# Neural-network predictions (not simulated directly)

Task: estimate the ML-r2SCAN result for the (110) surface plane of Sc5HfAg4 (P4/mmm, no. 123).
Answer: vacuum work function 3.63 eV

Task: estimate the ML-r²SCAN with HSE06's shift result for melt-quenched amorphous Si–Mg–O (30.8 at.% Si, 3.8 at.% Mg and 65.4 at.% O) (remark: a learned potential made the glass; this method failed a lab check).
Answer: predicted Tauc gap energy ET 7.12 eV

Q: What does ML-r2SCAN give for Y2Ru3Os (I4/mmm, no. 139)?
A: The formation energy from the elements is -0.15 eV per atom.

Task: estimate the ML-r²SCAN+rVV10 with HSE06 band edges result for ferroelectric orthorhombic HfO2(110)/As2Te3(001).
Answer: hole barrier from HfO2 into As2Te3 -2.77 eV

Q: What does ML-r2SCAN give for amorphous Sb56Mg33Al11 oxide (remark: a learned potential made the glass)?
A: The predicted band gap including tail states is 2.82 eV.

Q: What does ML-r2SCAN give for IGaO (R-3, no. 148)?
A: The predicted band gap Eg is 2.45 eV.

Task: estimate the ML-r²SCAN+rVV10 with HSE06 band edges result for Mg(0001) deposited on AlGaN2(100) [wurtzite (11-20)] (remark: this method failed a lab check).
Answer: Ec − EF at the interface 1.93 eV

Task: estimate the ML-r2SCAN result for a neutral vacancy on the O sublattice in SrAcMgAsO6 (P4_2/mmc, no. 131) (O-rich limit).
Answer: E_form 4.62 eV